- orthopyroxene MgGeO₃, lithium on the magnesium site (LiMg), optimal growth conditions for forming the defect: ML-r²SCAN with HSE06 band edges (remark: further charges may be stable) formation energy with Fermi level in mid gap 0.9 eV